Machine-learning estimates, not calculations

diamond (C), substitutional Pd on the C sublattice paired with a Be interstitial by ML-predicted HSE06 → binding energy (Fermi level at mid-gap) 2.7 eV
BN (F-43m), Cl_N-Zn_B complex by ML-HSE06 → binding energy (attraction positive) for Cl_N(+2) + Zn_B(-1) → Cl_N–Zn_B(+1) 2.14 eV
monoclinic HfO2, Ti on Hf's site next to interstitial Be by surrogate HSE06 → binding energy of the complex formed via Ti_Hf(-1) + Be_i(+2) → Ti_Hf–Be_i(+1) 1.13 eV
α-Al2O3, F_i-Na_i complex by ML-predicted HSE06 → energy gain upon F_i(0) + Na_i(+1) → F_i–Na_i(+1) 0.38 eV
rutile TiO2, interstitial Fe next to a single Li atom replacing Ti by ML-estimated HSE06 → defect-pair binding energy for Li_Ti(-3) + Fe_i(+2) → Li_Ti–Fe_i(-1) 0.82 eV
wurtzite AlN, In_Al-Sn_Al pair by surrogate HSE06 (remark: shallow levels aren't counted) → energy of the +1/-1 transition above the valence band top 4.44 eV
2H-MoS2, In replacing a Mo atom next to substitutional W on the Mo sublattice by ML-HSE06 → defect-pair binding energy for In_Mo(-1) + W_Mo(0) → In_Mo–W_Mo(-1) -0.08 eV
zinc-blende InP, first-neighbour pair formed by a single Mg atom replacing In and Ti occupying one In site by ML-estimated HSE06 → complex binding energy with E_F at mid-gap 0.31 eV
4H-CSi (P6$_{3}$mc, No. 186), Pt substituting for Si paired with vanadium substituting for Si by estimated HSE06 → binding energy E$_{b}$ for Pt$_\text{Si}$′ + vanadium$_\text{Si}^{×}$ ⇌ (Pt$_\text{Si}$-vanadium$_\text{Si}$)′ (energy cost of separating the pair) 0.53 eV
zinc-blende GaSb, +4 state of Ru atom at an interstitial site by ML-estimated r2SCAN → migration barrier 1.45 eV
cuprite Cu2O, Mo interstitial carrying total charge +2 by ML-estimated r2SCAN → migration barrier 0.87 eV
bixbyite In2O3 (Ia-3), La on In's site next to interstitial Na by ML-predicted HSE06 → binding energy for all-neutral constituents 0.08 eV